| Crystal | Theory | Remark | EWF [eV] |
|---|---|---|---|
| crystalline TaC on amorphous Al2O3 | ML-r²SCAN | a learned potential made the glass; this method failed a lab check | 3.80 |